crystal; symmetry; theory; result
Hg2Mo2O7; P-1; ML-r2SCAN; electronic permittivity 5.19
NaMg4V3O12; I-42d, tetragonal; ML-r2SCAN; electronic permittivity 3.46
Zn3Ge9O16; P-4m2, tetragonal; ML-HSE06, on the structure from r²SCAN; electronic permittivity 3.89
Be9PoTe7Se; P3m1, trigonal; ML-r2SCAN; electronic permittivity by r2SCAN 7.01